Machine-learning estimates, not calculations

crystal	theory	remark	work of separation [J/m²]
InGaSb₂(112) [zincblende (110)]/TlI(001) stack	estimated r2SCAN+rVV10	-	0.5
Yb(111)/TmTl(111) stack	estimated r2SCAN+rVV10	-	1.8
Fdd2 Sr3P4(110) on P213 ZrOS(100)	estimated r2SCAN+rVV10	-	2
Ag(111)/CuGaO₂(11-20) stack	estimated r2SCAN+rVV10	this method failed a lab check: work of separation	1.2
Fm-3m NiSi2(111) on Pm-3m MgAg(110)	estimated r2SCAN+rVV10	-	2
MgAl₂O₄(100)/BaTe₃(001) stack	estimated r2SCAN+rVV10	-	1.1
RuO₂(100)/Ni₂In₃(10-10) stack	estimated r2SCAN+rVV10	-	1.8
CuGaSe₂(103)/InF₃(01-12) stack	estimated r2SCAN+rVV10	-	0.8